Rough figures, taken from calculations and perturbed at random.

Evaluating the hole barrier for a Co3Fe/amorphous ZrO2 gate stack (remark: a learned potential made the glass; doubtful) with approximate r2SCAN with HSE06 band edges gives about 3.25 eV.
The approximate PBE0 data give the transition level above valence band (+2/+1) for the oxygen self-interstitial next to titanium substituting for gallium in monoclinic Ga2O3 as 1.15 eV.
Approximate HSE06 + SOC | an AlAs1−xSbx (x = 0.5)/Al0.25Ga0.75As0.25Sb0.75 heterostructure on InP(001) | electron barrier from the first layer into the second | -0.03 eV
Method: approximate HSE06; property: migration barrier (along [0 1 0]); structure: vacancy-mediated fluorine diffusion on the nitrogen sublattice in orthorhombic Si2N2O (Cmc21, orthorhombic, triply positive) (remark: r2SCAN's barrier changed by -0.31 eV from the smaller supercell to the larger, so it may not be converged in the cell's size; The guest and the vacancy have formal charges of one sign, so they may repel, and be kept together only by the definition; At the highest saddle the closed shell isn't the lowest electronic state); value: 4.6 eV.
Using approximate HSE06, we find that the binding energy (positive if they attract) (between neutral defects) for sulfur at a substitutional site next to gallium at a substitutional site in Ge is about 1.07 eV.
For vacancy-mediated fluorine diffusion on the oxygen sublattice in cubic Sc2O3 (Ia-3, bixbyite, singly positive) (remark: At the highest saddle the closed shell isn't the lowest electronic state), the approximate r2SCAN migration barrier (in all three dimensions) is 2.3 eV.
The predicted transition level above valence band (-3/-4) for germanium substituting for yttrium next to calcium substituting for yttrium in bixbyite Y2O3 (remark: some electrons of Ca_Y–Ge_Y(-3) may be the host's own; some electrons of Ca_Y–Ge_Y(-4) may be the host's own), using approximate PBE0, is 5.8 eV.
Applied to vacancy-mediated sulfur diffusion on the arsenic sublattice in tetragonal ordered In0.5Ga0.5As (P-4m2, ordered zinc-blende, doubly positive) (remark: The search reached its limit of time before it had tried every likely hop, so a lower path is likelier than usual; The guest and the vacancy have formal charges of one sign, so they may repel, and be kept together only by the definition), approximate HSE06 gives the top of the highest hop in which the guest moves as about 2.1 eV.
The approximate r2SCAN data give the lowest energy found relative to the nearest pair (charge -2, 4.52 Å apart) for a vacancy of Hf next to a vacancy of O in monoclinic HfO2 (P21/c) as about 1.8 eV.
What does approximate HSE06 give for the binding energy (positive if they attract) (Fermi level at the conduction band's bottom) of magnesium substituting for gallium next to magnesium substituting for gallium in GaN? about -0.03 eV.
